Estimates from a network trained on simulations for possibly hypothetical materials (not calculations)

Within ML-r2SCAN+rVV10, P63mc PbI2(0001) on Fd-3m Ge(100), fit 2 (remark: this method failed a lab check) is found to have an interfacial work of separation of 0.3 J/m^2.